Surrogate-model predictions

R-3m TlErS2(0001) on P42/mnm ZnF2(110) was studied in ML-estimated r2SCAN+rVV10, where its W_sep equals 0.3 J/m2.
Within ML-estimated r2SCAN+rVV10, F-43m GaP(110) on P42/mnm MnF2(110) is found to have a W_sep of 0.7 J/m2.
Within ML-estimated r2SCAN+rVV10, a VB(001)/tetragonal YSi2(001) stack is found to have a W_sep of 4 J/m2.
a RuSi(110)/GdTaO4(11-1) stack was studied in ML-estimated r2SCAN+rVV10, where its W_sep equals 0.8 J/m2.